Every entry in this file is a machine-learned estimate of what the listed functional would return, not a calculated or measured result. Some random noise has been added.

With the ML-estimated r2SCAN functional, the interfacial segregation energy for one Ru atom in an interstitial position at the buried interface of TiSi-covered Ge(111) (remark: an idealized interface) works out to about -2.6 eV.
Based on ML-estimated r2SCAN, the segregation energy (minimum dopant energy over interface sites minus its energy within the semiconductor) for the NbPtSi (relaxed from COD 1522281)/Si(001) interface with a single Mg atom replacing Si (remark: an idealized interface) is estimated at -2.9 eV.
Question: For interstitial Ag at the Si(001) face beneath a layer of amorphous In0.9P0.1O1.6 (remark: an idealized interface; a learned potential made the glass), what is the interface segregation energy (lowest-energy interface site minus semiconductor bulk site) in ML-estimated r2SCAN? Answer: -1.0 eV.
For a system consisting of P substituting for Ge at the buried interface of VNi2-covered Ge(001) (remark: an idealized interface), the ML-estimated r2SCAN interfacial segregation energy (energy at the preferred interface site, taking the semiconductor interior as zero) is -1.7 eV.
Question: For the Cr_i defect at the interface between Lu3Si5 and Si(111) (remark: an idealized interface), what is the interfacial segregation energy (energy at the preferred interface site, taking the semiconductor interior as zero) in ML-estimated r2SCAN? Answer: -1.7 eV.
The value we adopt for the ML-estimated r2SCAN segregation energy (dopant energy at the best interface site minus that inside the semiconductor) of the Gd/Si(001) interface with one B atom in place of a host Si atom (remark: an idealized interface) is -1.2 eV.
The ML-estimated r2SCAN data give the segregation energy per dopant atom for interstitial B at the buried interface of LaGe-covered Ge(001) (remark: an idealized interface) as -3.15 eV.
Q: What is the ML-estimated r2SCAN segregation energy (minimum dopant energy over interface sites minus its energy within the semiconductor) for one Hf atom in an interstitial position in the interfacial region of PtSi/Ge(111) (remark: an idealized interface)? A: -3.74 eV.
In this work, the segregation energy per dopant atom for the Mn interstitial at the RhGe (MnP type)/Ge(001) interface (remark: an idealized interface) at the ML-estimated r2SCAN level is -2.8 eV.
With the ML-estimated r2SCAN functional, the interface segregation energy (lowest-energy interface site minus semiconductor bulk site) for an interstitial Na atom sitting between the TiRh3 film and the Si(001) surface (remark: an idealized interface) works out to -2.10 eV.
The ML-estimated r2SCAN prediction for the segregation energy per atom (most stable interface position minus a position inside the semiconductor) of amorphous Dy0.9Si0.1O1.55 on SiGe(001) with Mg occupying one Si site at the interface (remark: an idealized interface; a learned potential made the glass) is -1.2 eV.
As for an interface between Sr5Ge3 (relaxed from COD 8101451) and Ge(110) containing Sn at a site normally held by Ge (remark: an idealized interface), the solute segregation energy (energy with the dopant at its preferred interface site less that with it in the semiconductor) with ML-estimated r2SCAN comes out at -0.33 eV.
The interface segregation energy (lowest-energy interface site minus semiconductor bulk site) that ML-estimated r2SCAN assigns to a single B atom replacing Ge at the interface between La and Ge(110) (remark: an idealized interface) is -0.40 eV.
With ML-estimated r2SCAN, the interfacial segregation energy (energy at the preferred interface site, taking the semiconductor interior as zero) for an interstitial Ti atom sitting between the PtZn (relaxed from COD 1522602) film and the Si(001) surface (remark: an idealized interface) is -1.98 eV.
Checked the ML-estimated r2SCAN best-site segregation energy for Li at an interstitial site at an interface site in the amorphous Ga2O3/Si3Ge(001) stack (remark: an idealized interface; a learned potential made the glass) and got about -2.4 eV.
This section concerns substitutional Te sitting between the LaSn3 film and the Si(001) surface (remark: an idealized interface), whose best-site segregation energy in ML-estimated r2SCAN is about -2.14 eV.
[ML-estimated r2SCAN] The interface segregation energy for interstitial Li where YGa2 meets Si(001) (remark: an idealized interface) is about -0.2 eV.
